Estimates for ideal, clean interfaces

1. KBrO$_3$(11$\bar{2}$0) with a VTc(111) overlayer: estimated r²SCAN+rVV10 (remark: this method failed a lab check: work of separation) work of separation 5.33 J/m²
2. CaMg$_2$N$_2$(10$\bar{1}$1) with a Zr(10$\bar{1}$0) overlayer: estimated r²SCAN+rVV10 (remark: this method failed a lab check: work of separation) work of separation 1.9 J/m²